Estimated by a model fitted to DFT

Task: estimate the estimated HSE06 result for a complex of substitutional tellurium on the oxygen site and substitutional magnesium on the germanium site in α-quartz GeO₂ (P3₁21).
Answer: pair binding energy (Mg_Ge⁰ + Te_O⁰ → (Mg_Ge-Te_O)⁰, isolated defects minus complex) 3.64 eV

Task: estimate the ML-estimated HSE06 result for a complex of substitutional zirconium on the zinc site and substitutional tantalum on the zinc site in zinc-blende ZnS (F4̄3m).
Answer: pair binding energy (Ta_Zn⁺¹ + Zr_Zn⁰ → (Ta_Zn-Zr_Zn)⁺¹, isolated defects minus complex) 0.35 eV

Task: estimate the estimated HSE06 result for interstitial Li next to interstitial O in bixbyite In2O3 (Ia-3) (remark: shallow levels aren't counted).
Answer: transition level (+1/−1) above Ev 1.98 eV

Q: What does estimated HSE06 give for a complex of substitutional chlorine and substitutional carbon in diamond cubic Si?
A: The pair binding energy (C_Si⁰ + Cl_Si⁺¹ → (C_Si-Cl_Si)⁺¹, isolated defects minus complex) is 1.23 eV.